# A fitted model's guesses for real and hypothetical materials (not first-principles results)

ML-r²SCAN run on SbZr2(100) surface (Pnma) finished: work function = 3.78 eV